| Crystal | Space group | Functional | Electron effective mass m* [m_0] |
|---|---|---|---|
| orthorhombic Ca₃Mo₂O₇ | No. 36 | ML-r²SCAN+U | 5 |
| Mn2V2O7 | C2/m | ML-r²SCAN+U | 2.7 |
| SrBi4Sb2O12 | I4/m | ML-r²SCAN+U | 1.0 |
| monoclinic Ca₃AsP | No. 15 | ML-r²SCAN+rVV10 | 0.6 |
| PrVO4 | I41/amd | ML-HSE06 with spin-orbit coupling where it matters, over all directions | 1.1 |
| monoclinic Cu₂HfCl₈ | No. 12 | ML-r²SCAN+rVV10 | 6 |
| orthorhombic CdZrO₃ | No. 33 | ML-DFT (r2SCAN) | 0.4 |
| Na2PdV2O7 | C2/c | ML-r²SCAN+rVV10 | 5 |
| cubic Cs₂SrMoBr₆ | No. 225 | ML-r²SCAN+U+rVV10 | 2.0 |
| orthorhombic InBiS | No. 52 | ML-r²SCAN+rVV10 | 0.18 |
| orthorhombic SnB₅O₇F₃ | No. 36 | ML-DFT (r2SCAN) | 3 |
| monoclinic Ag₂HfS₃ | No. 12 | ML-DFT (r2SCAN) | 1.0 |
| Mg2BeCr6Se12 | Fd-3m | ML-DFT (r2SCAN) | 0.6 |
| tetragonal RaSnO₃ | No. 127 | ML-DFT (r2SCAN) | 0.20 |
| monoclinic Pb₂CrNbO₆ | No. 14 | ML-r²SCAN+U | 0.7 |
| K2RbAlH6 | Fm-3m | ML-DFT (r2SCAN) | 0.4 |
| LuPI6 | C2 | ML-r²SCAN+rVV10 | 1.4 |
| triclinic CsHg₃Br₂Cl₆ | No. 2 | ML-r²SCAN+rVV10 | 4 |
| monoclinic K₂ZrBr₄Cl₂ | No. 12 | ML-r²SCAN+rVV10 | 2.0 |
| monoclinic Mg₂TaN₃ | No. 15 | ML-DFT (r2SCAN) | 0.7 |
| cubic Sr₆NpO₈ | No. 225 | ML-DFT (r2SCAN) | 1.5 |
| cubic Rb₂CaNiF₆ | No. 225 | ML-r²SCAN+U | 17 |
| triclinic K₂FeV(P₂O₇)₂ | No. 1 | ML-r²SCAN+U | 28 |
| rhombohedral AcMgGeBr | No. 166 | ML-r²SCAN+rVV10 | 0.5 |
| orthorhombic CsBi₃O₄Cl₂ | No. 38 | ML-r²SCAN+rVV10 | 0.5 |
| triclinic H₇PbC₈SCl₃O₆ | No. 2 | ML-r²SCAN+rVV10 | 5 |
| tetragonal Ag₃Ga₂AlSe₆ | No. 82 | ML-DFT (r2SCAN) | 0.13 |
| Hf4V2Sn3O18 | P-1 | ML-r²SCAN+rVV10 | 8 |
| tetragonal AcBiOSe₂ | No. 129 | ML-r²SCAN+U | 0.17 |
| monoclinic Cd₂CrF₇ | No. 14 | ML-HSE06 with spin-orbit coupling where it matters, over all directions | 0.7 |
| triclinic AlIn₂Ga₉Se₁₅ | No. 2 | ML-r²SCAN+rVV10 | 0.6 |
| BaMnSi2O6 | C2/c | ML-r²SCAN+U | 0.5 |